| compound | symmetry | case | functional | remark | result |
|---|---|---|---|---|---|
| CsRb2AsBr6 | P21/c | - | ML-r2SCAN+rVV10 | - | estimated bandgap energy 3.31 eV |
| BaAg₂S₄ | R3 | (011̄2)-oriented surface | ML-r2SCAN | - | ionisation energy 4.77 eV |
| strontium pyroniobate (010) (Cmc2₁)/AlZr₄As₃(0001) (P6₃/mmc) junction | - | - | ML-r2SCAN+rVV10 | this method failed a lab check | work of separation 2.11 J m⁻² |
| Sn₂P₂O₇ | P1̄ | - | ML-r2SCAN | - | compression modulus 19.6 GPa |
| Ca₁₅V₁₄In₆Sn₄Ir₂₁ | R3̄m | - | ML-r2SCAN | - | ΔEf -0.58 eV per atom |
| Mn₂ScC | P6₃/mmc | - | ML-r2SCAN+rVV10 | - | estimated bandgap energy 0.00 eV |
| Cs₂AgCd | R3m | (112̄6)-oriented surface | ML-r2SCAN | - | vacuum work function 1.94 eV |
| P-4m2 CdZnTe2(100) [zincblende (110)] on Pnma HgCl2(001) | - | - | ML-r2SCAN+rVV10 | this method failed a lab check | work of separation 0.25 J m⁻² |
| In3As2S | Immm | (001) surface | ML-PBEsol | - | vacuum work function 4.20 eV |
| rhombohedral SmOF | - | substitutional palladium impurity at the oxygen site (Pd_O) | ML-HSE06 | further charges may be stable; 4f levels left out | (0/1−) defect level above the top of the valence band 3.65 eV |
| β-(Al₀.₇₅In₀.₂₅)₂O₃–β-Al₀.₂₅In₀.₂₅Ga₁.₅O₃ heterointerface grown on β-Al₀.₅In₀.₂₅Ga₁.₂₅O₃(010) | - | - | an ML model of a dielectric-dependent hybrid + spin-orbit coupling | this method failed a lab check | CBO (β-Al₀.₂₅In₀.₂₅Ga₁.₅O₃ relative to β-Al₁.₅In₀.₅O₃) -0.82 eV |
| C₈H₆Cl₂LiN₂O₅ | P1̄ | (111̄)-oriented surface, from the bulk band edges | ML-r2SCAN+rVV10 | - | ionisation energy 6.17 eV |